Properties predicted by machine learning

Calculations on a-B–Zr–O–N (30.7 at.% B, 9.7 at.% Zr, 48.3 at.% O and 11.3 at.% N) with ML-r2SCAN (remark: a learned potential made the glass) yield a static dielectric constant of 8.0.
Calculations on a-Zn₂₃.₈Zr₁₁.₅Al₇.₂O₅₇.₅ with ML-r2SCAN (remark: a learned potential made the glass) yield a static dielectric constant of 15.5.
Calculations on a-Si–Al–O–N (34.5 at.% Si, 3.8 at.% Al, 35.1 at.% O and 26.5 at.% N) with ML-r2SCAN (remark: a learned potential made the glass) yield a static dielectric constant of 6.19.
With ML-r2SCAN, we obtain for amorphous Ga57In24Fe19 oxide (remark: a learned potential made the glass) a static dielectric constant of 13.1.
Calculations on amorphous Hf76Si19Al5 oxynitride with 50% N with ML-r2SCAN (remark: a learned potential made the glass) yield a static dielectric constant of 20.3.
With ML-r2SCAN, we obtain for amorphous As65Hf35 oxide (remark: a learned potential made the glass) a static dielectric constant of 10.2.
With ML-r2SCAN, we obtain for a-Ti₂₂.₇Al₁₂.₈O₆₄.₅ (remark: a learned potential made the glass) a static dielectric constant of 20.9.
With ML-r2SCAN, we obtain for amorphous Ti72Zr15Nb13 oxide (remark: a learned potential made the glass) a static dielectric constant of 29.6.